Machine-learning estimates, not calculations

| compound | symmetry | system | theory | remark | result |
|---|---|---|---|---|---|
| anatase (TiO2) | - | Cu–Ti complex (Cu_i–Ti_i) | estimated HSE | - | E_bind (> 0 is attractive) for Cu_i^+ + Ti_i^3+ ⇌ (Cu_i-Ti_i)^4+ -0.1 eV |
| diamond cubic Si | Fd-3m | Se on Si's site next to interstitial vanadium (V, which isn't a vacancy) | ML-estimated HSE | - | E_bind (> 0 is attractive) for Se_Si^+ + vanadium_i^+ ⇌ (Se_Si-vanadium_i)^2+ 0.45 eV |
| 3C-SiC | - | In–N complex (InC–NC) | ML-predicted HSE | - | E_bind (> 0 is attractive) for EF at the VBM -0.32 eV |
| CaF2 | Fm-3m | Y–Co complex (Y_Ca–Co_i) | surrogate HSE | - | E_bind (> 0 is attractive) for Y_Ca^+ + Co_i^0 ⇌ (Y_Ca-Co_i)^+ 0.27 eV |
| β-Si3N4 | - | Ca–Te complex (CaSi–TeN) | estimated HSE | - | E_bind (> 0 is attractive) for neutral pair from neutral constituents 5.94 eV |
| CuAu-I ordered In0.5Ga0.5As | - | P–K complex (P_As–K_i), an ordered alloy | estimated HSE | - | E_bind (> 0 is attractive) for P_As^0 + K_i^+ ⇌ (P_As-K_i)^+ -0.01 eV |
| monoclinic ZrO2 | P21/c | Hf on Zr's site next to S on O's site | ML-estimated HSE | - | E_bind (> 0 is attractive) for Hf_Zr^0 + S_O^2+ ⇌ (Hf_Zr-S_O)^2+ -0.03 eV |
| beta-Ga2O3 | - | Cl–Cr complex (Cl_O–Cr_i) | surrogate HSE | - | E_bind (> 0 is attractive) for neutral pair from neutral constituents 0.03 eV |
| monoclinic HfO2 | P21/c | Ti on Hf's site next to interstitial H | ML-HSE | - | E_bind (> 0 is attractive) for EF at midgap 0.2 eV |
| diamond-cubic Ge | Fd-3m | Mg on Ge's site next to Ti on Ge's site | ML-predicted HSE | shallow levels aren't counted | (−/2−) charge transition level below the CBM 0.51 eV |
| bixbyite In2O3 | Ia-3 | Ge–Be complex (Ge_In–Be_i) | ML-estimated HSE | shallow levels aren't counted | (3+/+) charge transition level above the VBM 2.51 eV |
| GaN | - | La–Li complex (LaGa–LiGa) | ML-HSE | - | E_bind (> 0 is attractive) for La_Ga^0 + Li_Ga^2- ⇌ (La_Ga-Li_Ga)^2- 0.28 eV |
| C | Fd-3m | interstitial Ag diffusion, diamond-cubic, charge state 0 | ML-r²SCAN | - | migration barrier 0.7 eV |
| ordered Hf0.5Zr0.5O2 | Pc | Cd–C complex (Cd_Zr–C_i), an ordered alloy | estimated HSE | shallow levels aren't counted | (4+/2+) charge transition level below the CBM 5.2 eV |
| CdTe | F-43m | Sn migration by the vacancy mechanism, zinc-blende, on Cd's site, paired with a vacancy of Cd, charge 0 | estimated r²SCAN | - | migration barrier 1.46 eV |
| zinc blende Si0.5Ge0.5 | F-43m | H–Mn complex (H_i–Mn_i), an ordered alloy | surrogate HSE | - | E_bind (> 0 is attractive) for H_i^- + Mn_i^2+ ⇌ (H_i-Mn_i)^+ 1.58 eV |
| ZnS | F-43m | interstitial Sn diffusion, zinc-blende, charge state +2 | ML-estimated r²SCAN | - | migration barrier 1.02 eV |
| alpha-Al2O3 | - | Sb–Sc complex (SbAl–ScAl) | ML-HSE | shallow levels aren't counted | (2+/0) charge transition level above the VBM 4.52 eV |
| alpha-quartz SiO2 | - | F–K complex (F_O–K_i) | ML-estimated HSE | - | E_bind (> 0 is attractive) for F_O^+ + K_i^+ ⇌ (F_O-K_i)^2+ -0.86 eV |
| C-type Sc2O3 | - | Cl–vacancy complex (ClO–VSc) | ML-HSE | - | E_bind (> 0 is attractive) for EF at midgap 2.48 eV |
| ZnO | - | Hf–N complex (Hf_Zn–N_i) | estimated HSE | shallow levels aren't counted | (2+/+) charge transition level above the VBM 0.47 eV |
| SnO2 | P4_2/mnm | interstitial Fe diffusion, rutile, charge state +4 | surrogate HSE | - | migration barrier 1.36 eV |
| Si2N2O | Cmc21 | Li on Si's site next to interstitial Li | surrogate HSE | shallow levels aren't counted | (0/−) charge transition level above the VBM 1.72 eV |
| GaAs | - | Ta–vacancy complex (TaGa–VAs) | ML-HSE | shallow levels aren't counted | (+/0) charge transition level above the VBM 0.78 eV |
| HfSiO4 | I41/amd | vacancy of Hf next to interstitial Cu | surrogate HSE | - | E_bind (> 0 is attractive) for v_Hf^0 + Cu_i^2+ ⇌ (v_Hf-Cu_i)^2+ 2.61 eV |
| MgO | - | Cl–Co complex (Cl_O–Co_i) | ML-estimated HSE | - | E_bind (> 0 is attractive) for Cl_O^+ + Co_i^+ ⇌ (Cl_O-Co_i)^2+ -0.4 eV |
| ZnTe | F-43m | N on Te's site next to Re on Zn's site | ML-HSE | shallow levels aren't counted | (−/2−) charge transition level above the VBM 2.09 eV |
| Co | P6_3/mmc | Te–vacancy pair moving on the Co sublattice, hcp | ML-predicted r²SCAN | - | migration barrier 0.97 eV |
| WSe2 | P6_3/mmc | interstitial La diffusion, bulk 2H, charge state +3 | ML-estimated r²SCAN | - | migration barrier 1.71 eV |
| InGaZnO4 | P2/m | Cd–Y complex (CdIn–YIn), an ordered alloy | surrogate HSE | - | E_bind (> 0 is attractive) for EF at the CBM 0.07 eV |
| LiTaO3 | R3c | Ca migration by the interstitial mechanism, rhombohedral, charge +2 | ML-predicted HSE | - | migration barrier 1.98 eV |
| zinc-blende GaP | F-43m | vacancy of P next to interstitial Cu | ML-predicted HSE | shallow levels aren't counted | (−/2−) charge transition level above the VBM 1.78 eV |